Machine-learning estimates for possibly hypothetical materials (not first-principles results):

We ran an ML model of a dielectric-dependent hybrid+SOC on the La0.5Bi0.5Al0.75Sc0.25O3/SrZrxSn1−xO3 (x = 0.5) heterojunction grown on K0.5Ag0.5Ta0.75Sb0.25O3(001) (remark: this method failed a lab check) and found that its CBO (SrZr0.5Sn0.5O3 − La0.5Bi0.5Al0.75Sc0.25O3) is 1.80 eV.
When the BaHfxTi1−xO3 (x = 0.75)/La0.5Bi0.5Ga0.25Sc0.75O3 heterojunction grown on LaInO3(001) is calculated with an ML model of a dielectric-dependent hybrid+SOC (remark: this method failed a lab check), the CBO (La0.5Bi0.5Ga0.25Sc0.75O3 − BaHf0.75Ti0.25O3) is 0.21 eV.
We ran an ML model of a dielectric-dependent hybrid+SOC on SrTiO3/BaSnO3 on LaLuO3(001) (remark: this method failed a lab check) and found that its CBO (BaSnO3 − SrTiO3) is -0.90 eV.
When the AgNbO3/PbTixGe1−xO3 (x = 0.75) heterojunction grown on SrTiO3(001) is calculated with an ML model of a dielectric-dependent hybrid+SOC (remark: this method failed a lab check), the CBO (PbTi0.75Ge0.25O3 − AgNbO3) is 0.53 eV.
When the BaSnO3/SrZrO3 heterojunction grown on KTaO3(001) is calculated with an ML model of a dielectric-dependent hybrid+SOC (remark: this method failed a lab check), the CBO (SrZrO3 − BaSnO3) is 2.46 eV.
When the KTaxSb1−xO3 (x = 0.75)/YGaO3 heterojunction grown on LaScO3(001) is calculated with an ML model of a dielectric-dependent hybrid+SOC (remark: this method failed a lab check), the CBO (YGaO3 − KTa0.75Sb0.25O3) is 1.56 eV.
When β-AlIn0.25Ga0.75O3/β-Al1.5Ga0.5O3 on β-Al0.75Ga1.25O3(001) is calculated with an ML model of a dielectric-dependent hybrid+SOC (remark: this method failed a lab check), the CBO (β-Al1.5Ga0.5O3 − β-AlIn0.25Ga0.75O3) is 0.82 eV.
We ran an ML model of a dielectric-dependent hybrid+SOC on the KTaxSb1−xO3 (x = 0.25)/SrZrxTi1−xO3 (x = 0.75) heterojunction grown on SrTiO3(001) (remark: this method failed a lab check) and found that its CBO (SrZr0.75Ti0.25O3 − KTa0.25Sb0.75O3) is 1.97 eV.
When the BaxSr1−xHfO3 (x = 0.5)/KTaO3 heterojunction grown on KTa0.5Sb0.5O3(001) is calculated with an ML model of a dielectric-dependent hybrid+SOC (remark: this method failed a lab check), the CBO (KTaO3 − Ba0.5Sr0.5HfO3) is -2.03 eV.
We ran an ML model of a dielectric-dependent hybrid+SOC on the Ba0.5Pb0.5Hf0.5Ti0.5O3/BaSnO3 heterojunction grown on SrHf0.25Sn0.75O3(001) (remark: this method failed a lab check) and found that its CBO (BaSnO3 − Ba0.5Pb0.5Hf0.5Ti0.5O3) is -1.34 eV.
We ran an ML model of a dielectric-dependent hybrid+SOC on the YScO3/CaxPb1−xSnO3 (x = 0.5) heterojunction grown on CaSnO3(001) (remark: this method failed a lab check) and found that its CBO (Ca0.5Pb0.5SnO3 − YScO3) is -2.62 eV.
We ran an ML model of a dielectric-dependent hybrid+SOC on the β-(AlxGa1−x)2O3 (x = 0.375)/β-AlxIn1−xGaO3 (x = 0.5) heterojunction grown on β-Al0.5Ga1.5O3(−201) (remark: this method failed a lab check) and found that its CBO (β-Al0.5In0.5GaO3 − β-Al0.75Ga1.25O3) is -0.57 eV.
When the KNbO3/KTaxNb1−xO3 (x = 0.75) heterojunction grown on SrTiO3(001) is calculated with an ML model of a dielectric-dependent hybrid+SOC (remark: this method failed a lab check), the CBO (KTa0.75Nb0.25O3 − KNbO3) is 0.44 eV.
When Ba0.5Pb0.5ZrO3/Ba0.5Pb0.5Hf0.5Ti0.5O3 on PbSnO3(001) is calculated with an ML model of a dielectric-dependent hybrid+SOC (remark: this method failed a lab check), the CBO (Ba0.5Pb0.5Hf0.5Ti0.5O3 − Ba0.5Pb0.5ZrO3) is -0.69 eV.
We ran an ML model of a dielectric-dependent hybrid+SOC on the β-AlGaO3/β-(InxGa1−x)2O3 (x = 0.125) heterojunction grown on β-In0.5Ga1.5O3(−201) (remark: this method failed a lab check) and found that its CBO (β-In0.25Ga1.75O3 − β-AlGaO3) is -0.75 eV.
When the CaxPb1−xSnO3 (x = 0.5)/Ba0.5Ca0.5Sn0.75Ti0.25O3 heterojunction grown on AgTaO3(001) is calculated with an ML model of a dielectric-dependent hybrid+SOC (remark: this method failed a lab check), the CBO (Ba0.5Ca0.5Sn0.75Ti0.25O3 − Ca0.5Pb0.5SnO3) is 0.37 eV.
When the BaxSr1−xZrO3 (x = 0.5)/SrSnO3 heterojunction grown on SrSnO3(001) is calculated with an ML model of a dielectric-dependent hybrid+SOC (remark: this method failed a lab check), the CBO (SrSnO3 − Ba0.5Sr0.5ZrO3) is -1.46 eV.
When the β-Al0.25In0.25Ga1.5O3/β-(AlxGa1−x)2O3 (x = 0.25) heterojunction grown on β-Al0.25Ga1.75O3(001) is calculated with an ML model of a dielectric-dependent hybrid+SOC (remark: this method failed a lab check), the CBO (β-Al0.5Ga1.5O3 − β-Al0.25In0.25Ga1.5O3) is 0.40 eV.
When the SrHfxTi1−xO3 (x = 0.5)/NaSbO3 heterojunction grown on AgNb0.75Sb0.25O3(001) is calculated with an ML model of a dielectric-dependent hybrid+SOC (remark: this method failed a lab check), the CBO (NaSbO3 − SrHf0.5Ti0.5O3) is -2.24 eV.
When the β-(AlxGa1−x)2O3 (x = 0.625)/β-(AlxGa1−x)2O3 (x = 0.375) heterojunction grown on β-Al1.5Ga0.5O3(010) is calculated with an ML model of a dielectric-dependent hybrid+SOC (remark: this method failed a lab check), the CBO (β-Al0.75Ga1.25O3 − β-Al1.25Ga0.75O3) is -0.57 eV.
When the LaxBi1−xInO3 (x = 0.5)/SrxPb1−xSnO3 (x = 0.5) heterojunction grown on CaZr0.5Ge0.5O3(001) is calculated with an ML model of a dielectric-dependent hybrid+SOC (remark: this method failed a lab check), the CBO (Sr0.5Pb0.5SnO3 − La0.5Bi0.5InO3) is -0.95 eV.
When the β-AlGaO3/β-(AlxGa1−x)2O3 (x = 0.375) heterojunction grown on β-Al0.25Ga1.75O3(010) is calculated with an ML model of a dielectric-dependent hybrid+SOC (remark: this method failed a lab check), the CBO (β-Al0.75Ga1.25O3 − β-AlGaO3) is -0.32 eV.
When the β-(InxGa1−x)2O3 (x = 0.125)/β-(AlxGa1−x)2O3 (x = 0.375) heterojunction grown on β-Al0.75Ga1.25O3(−201) is calculated with an ML model of a dielectric-dependent hybrid+SOC (remark: this method failed a lab check), the CBO (β-Al0.75Ga1.25O3 − β-In0.25Ga1.75O3) is 0.70 eV.
We ran an ML model of a dielectric-dependent hybrid+SOC on the KTaxNb1−xO3 (x = 0.75)/Ca0.5Pb0.5Hf0.25Ge0.75O3 heterojunction grown on NdScO3(001) (remark: this method failed a lab check) and found that its CBO (Ca0.5Pb0.5Hf0.25Ge0.75O3 − KTa0.75Nb0.25O3) is 0.88 eV.
We ran an ML model of a dielectric-dependent hybrid+SOC on the SrxCa1−xSnO3 (x = 0.5)/BaxPb1−xSnO3 (x = 0.5) heterojunction grown on PbSn0.5Ti0.5O3(001) (remark: this method failed a lab check) and found that its CBO (Ba0.5Pb0.5SnO3 − Sr0.5Ca0.5SnO3) is -0.76 eV.
We ran an ML model of a dielectric-dependent hybrid+SOC on the SrxPb1−xTiO3 (x = 0.5)/YLuO3 heterojunction grown on BaSnO3(001) (remark: this method failed a lab check) and found that its CBO (YLuO3 − Sr0.5Pb0.5TiO3) is 3.13 eV.
When the NaxAg1−xTaO3 (x = 0.5)/KTaxNb1−xO3 (x = 0.75) heterojunction grown on LSAT(001) is calculated with an ML model of a dielectric-dependent hybrid+SOC (remark: this method failed a lab check), the CBO (KTa0.75Nb0.25O3 − Na0.5Ag0.5TaO3) is -0.56 eV.
We ran an ML model of a dielectric-dependent hybrid+SOC on the Sr0.5Ca0.5Zr0.5Ti0.5O3/KTaxNb1−xO3 (x = 0.75) heterojunction grown on KTa0.75Nb0.25O3(001) (remark: this method failed a lab check) and found that its CBO (KTa0.75Nb0.25O3 − Sr0.5Ca0.5Zr0.5Ti0.5O3) is -1.06 eV.
We ran an ML model of a dielectric-dependent hybrid+SOC on the β-(AlxGa1−x)2O3 (x = 0.75)/β-Al1.25In0.25Ga0.5O3 heterojunction grown on β-Al0.25Ga1.75O3(−201) (remark: this method failed a lab check) and found that its CBO (β-Al1.25In0.25Ga0.5O3 − β-Al1.5Ga0.5O3) is -0.45 eV.
When the β-(InxGa1−x)2O3 (x = 0.25)/β-(AlxGa1−x)2O3 (x = 0.75) heterojunction grown on β-Al0.25Ga1.75O3(−201) is calculated with an ML model of a dielectric-dependent hybrid+SOC (remark: this method failed a lab check), the CBO (β-Al1.5Ga0.5O3 − β-In0.5Ga1.5O3) is 1.45 eV.
We ran an ML model of a dielectric-dependent hybrid+SOC on the La0.5Y0.5Al0.5Sc0.5O3/K0.5Na0.5Ta0.25Nb0.75O3 heterojunction grown on PrScO3(001) (remark: this method failed a lab check) and found that its CBO (K0.5Na0.5Ta0.25Nb0.75O3 − La0.5Y0.5Al0.5Sc0.5O3) is -3.13 eV.
We ran an ML model of a dielectric-dependent hybrid+SOC on the PbZrO3/SrxPb1−xZrO3 (x = 0.5) heterojunction grown on Ba0.5Sr0.5ZrO3(001) (remark: this method failed a lab check) and found that its CBO (Sr0.5Pb0.5ZrO3 − PbZrO3) is 0.93 eV.